Values estimated by a neural network for materials that may not exist (not simulated directly).

ML-r2SCAN meta-GGA gives the amorphous HfO2–Mn3Lu interface (remark: a learned potential made the glass; this method failed a lab check) an effective work function of 3.5 eV.
ML-r2SCAN meta-GGA predicts that the amorphous Al2O3–crystalline Ta3Mo interface (remark: a learned potential made the glass; this method failed a lab check) has an effective work function of 4.1 eV.
ML-r2SCAN meta-GGA gives Be3Ti on amorphous ZrO2 with 7 O/nm² between them (remark: a learned potential made the glass; this method failed a lab check) an effective work function of 3.8 eV.
ML-r2SCAN meta-GGA gives the amorphous HfSiO4–largely disordered CuHf interface (remark: a learned potential made the glass; this method failed a lab check) an effective work function of 3.9 eV.